Estimated by a model fitted to DFT

{"formula": "P4/mmm TiAl(001) on C2/m As₂Te₃(001)", "xc": "ML-r2SCAN+rVV10", "remark": "this method failed a lab check: work of separation", "work of separation W_sep [J/m^2]": 3.52}
{"formula": "P6₃/mmc MoSe₂(0001) on Pnnm OsSb₂(110)", "xc": "ML-r2SCAN+rVV10", "work of separation W_sep [J/m^2]": 0.33}
{"formula": "Fm3̄m CoSi₂(110) on Fdd2 Ag₂O₃(110)", "xc": "ML-r2SCAN+rVV10", "remark": "this method failed a lab check: work of separation", "work of separation W_sep [J/m^2]": 4.91}
{"formula": "Pm3̄m PrMg(100) on P6̄m2 ZrTe(101̄0)", "xc": "ML-r2SCAN+rVV10", "work of separation W_sep [J/m^2]": 1.73}
{"formula": "P4/mbm Hf₃Ge₂(100) on P4/nmm ZrSiSe(001)", "xc": "ML-r2SCAN+rVV10", "work of separation W_sep [J/m^2]": 1.75}
{"formula": "Pmmn CuTe(001) on Pnma ZrPtGe(100)", "xc": "ML-r2SCAN+rVV10", "work of separation W_sep [J/m^2]": 2.25}
{"formula": "Fm-3m Al(110) on Pa-3 PdAs2(110)", "xc": "ML-r2SCAN+rVV10", "work of separation W_sep [J/m^2]": 1.91}
{"formula": "Cmcm Zr3AlN(021) on F-43m ZnSe(110)", "xc": "ML-r2SCAN+rVV10", "remark": "this method failed a lab check: work of separation", "work of separation W_sep [J/m^2]": 1.88}
{"formula": "Fm-3m Al(111) on Fd-3m MgCu2(100)", "xc": "ML-r2SCAN+rVV10", "work of separation W_sep [J/m^2]": 2.61}
{"formula": "Cmcm Nb₂B₃(010) on Cmc2₁ WP₂(021)", "xc": "ML-r2SCAN+rVV10", "work of separation W_sep [J/m^2]": 3.92}
{"formula": "Pnma GaO₂H(100) on Fm3̄m PbSe(100)", "xc": "ML-r2SCAN+rVV10", "work of separation W_sep [J/m^2]": 0.44}
{"formula": "I4/mmm SrGa₄(101) on Fm3̄m Ag(110)", "xc": "ML-r2SCAN+rVV10", "work of separation W_sep [J/m^2]": 1.87}
{"formula": "P3̄1c Ti₆O(0001) on Ima2 Ba₂In₂O₅(100)", "xc": "ML-r2SCAN+rVV10", "remark": "this method failed a lab check: work of separation", "work of separation W_sep [J/m^2]": 4.24}
{"formula": "I-43d Y2C3(110) on P63/mmc Mg(0001)", "xc": "ML-r2SCAN+rVV10", "work of separation W_sep [J/m^2]": 1.34}
{"formula": "Pnma Cr₃C(010) on P6/mmm LaZn₅(112̄1)", "xc": "ML-r2SCAN+rVV10", "work of separation W_sep [J/m^2]": 4.1}
{"formula": "CuAu(101) on top of BaO(001) (rock salt type)", "xc": "ML-r2SCAN+rVV10", "remark": "this method failed a lab check: a work of adhesion's change between two substrates", "work of separation W_sep [J/m^2]": 0.85}
{"formula": "P3̄m1 SiTe₂(011̄1) on I4/mmm MoSi₂(101)", "xc": "ML-r2SCAN+rVV10", "work of separation W_sep [J/m^2]": 1.56}
{"formula": "P4̄m2 AlInAs₂(001) [zincblende (100)] on Im3̄ IrP₃(100)", "xc": "ML-r2SCAN+rVV10", "work of separation W_sep [J/m^2]": 1.18}
{"formula": "P213 CoSi(110) on I-42m Cu2CdGeTe4(110)", "xc": "ML-r2SCAN+rVV10", "remark": "this method failed a lab check: work of separation", "work of separation W_sep [J/m^2]": 1.39}
{"formula": "P6₃/mmc PtSn(101̄0) on Pnma LaRhO₃(100)", "xc": "ML-r2SCAN+rVV10", "remark": "this method failed a lab check: work of separation", "work of separation W_sep [J/m^2]": 2.06}
{"formula": "Im3̄ IrAs₃(110) on I4/m Ba₂CaWO₆(112)", "xc": "ML-r2SCAN+rVV10", "work of separation W_sep [J/m^2]": 1.18}
{"formula": "Pm3̄m ScPd₃(100) on Fm3̄m Al(110)", "xc": "ML-r2SCAN+rVV10", "work of separation W_sep [J/m^2]": 3.53}
{"formula": "CuPd(110) on top of LiTaO₃(101̄0) (lithium niobate type)", "xc": "ML-r2SCAN+rVV10", "remark": "this method failed a lab check: a work of adhesion's change between two substrates", "work of separation W_sep [J/m^2]": 1.03}
{"formula": "P6₃/mmc Sr(101̄0) on P4/mbm YB₄(100)", "xc": "ML-r2SCAN+rVV10", "work of separation W_sep [J/m^2]": 2.28}